Estimates from a network trained on simulations for real and hypothetical materials.

## Re3Pb on amorphous HfO2 with 7 O/nm² between them
ML-r2SCAN meta-GGA results
remark: a learned potential made the glass
rigid work of separation: 1.82 J m⁻²

## amorphous HfO2 with an AlTc metal gate
ML-r2SCAN meta-GGA results
remark: a learned potential made the glass
rigid work of separation: 2.31 J m⁻²

## Ti3Nb on amorphous ZrO2
ML-r2SCAN meta-GGA results
remark: a learned potential made the glass
rigid work of separation: 4.49 J m⁻²

## crystalline ScTaN2 on amorphous HfO2
ML-r2SCAN meta-GGA results
remark: a learned potential made the glass
rigid work of separation: 2.25 J m⁻²

## amorphous Al2O3 with a Pb3Tc metal gate, with 7 O/nm² at the interface
ML-r2SCAN meta-GGA results
remark: a learned potential made the glass
rigid work of separation: 1.90 J m⁻²

## amorphous Al2O3 with a largely disordered IrLu metal gate
ML-r2SCAN meta-GGA results
remark: a learned potential made the glass
rigid work of separation: 4.15 J m⁻²

## amorphous ZrO2 with an Y3Zr metal gate, with 4.5 O/nm² at the interface
ML-r2SCAN meta-GGA results
remark: a learned potential made the glass
rigid work of separation: 4.48 J m⁻²

## amorphous Al2O3 with a crystalline RuN metal gate, with 7 O/nm² at the interface
ML-r2SCAN meta-GGA results
remark: a learned potential made the glass
rigid work of separation: 2.25 J m⁻²

## amorphous ZrO2 with a Mn3Pt metal gate
ML-r2SCAN meta-GGA results
remark: a learned potential made the glass
rigid work of separation: 2.43 J m⁻²

## amorphous HfO2 with a Nb3Au metal gate
ML-r2SCAN meta-GGA results
remark: a learned potential made the glass
rigid work of separation: 2.32 J m⁻²

## largely disordered RuZr on amorphous HfO2
ML-r2SCAN meta-GGA results
remark: a learned potential made the glass
rigid work of separation: 3.89 J m⁻²

## N on amorphous ZrO2
ML-r2SCAN meta-GGA results
remark: a learned potential made the glass
rigid work of separation: 2.14 J m⁻²

## amorphous Al2O3 with a crystalline NiNb metal gate
ML-r2SCAN meta-GGA results
remark: a learned potential made the glass
rigid work of separation: 2.91 J m⁻²

## Sb3Tl on amorphous HfO2
ML-r2SCAN meta-GGA results
remark: a learned potential made the glass
rigid work of separation: 0.38 J m⁻²

## amorphous HfO2 with a Mg3Ba metal gate
ML-r2SCAN meta-GGA results
remark: a learned potential made the glass
rigid work of separation: 1.95 J m⁻²

## amorphous HfSiO4 with a crystalline AgIr metal gate, with 7 O/nm² at the interface
ML-r2SCAN meta-GGA results
remark: a learned potential made the glass
rigid work of separation: 1.49 J m⁻²

## amorphous SiO2 with a Re metal gate
ML-r2SCAN meta-GGA results
remark: a learned potential made the glass
rigid work of separation: 1.35 J m⁻²

## amorphous Al2O3 with a crystalline ZrAlN2 metal gate, with 4.5 O/nm² at the interface
ML-r2SCAN meta-GGA results
remark: a learned potential made the glass
rigid work of separation: 4.39 J m⁻²

## amorphous ZrO2 with a crystalline HfZrN2 metal gate
ML-r2SCAN meta-GGA results
remark: a learned potential made the glass
rigid work of separation: 2.41 J m⁻²

## amorphous SiO2 with a Hf3Cu metal gate
ML-r2SCAN meta-GGA results
remark: a learned potential made the glass
rigid work of separation: 2.85 J m⁻²

## amorphous SiO2 with a Pd3Be metal gate
ML-r2SCAN meta-GGA results
remark: a learned potential made the glass
rigid work of separation: 0.56 J m⁻²

## amorphous Al2O3 with a crystalline Mo3TaN4 metal gate, with 2 O/nm² at the interface
ML-r2SCAN meta-GGA results
remark: a learned potential made the glass
rigid work of separation: 2.77 J m⁻²

## amorphous Al2O3 with a RuRh metal gate
ML-r2SCAN meta-GGA results
remark: a learned potential made the glass
rigid work of separation: 1.46 J m⁻²

## amorphous HfO2 with a Ti3Lu metal gate, with 2 O/nm² at the interface
ML-r2SCAN meta-GGA results
remark: a learned potential made the glass
rigid work of separation: 4.18 J m⁻²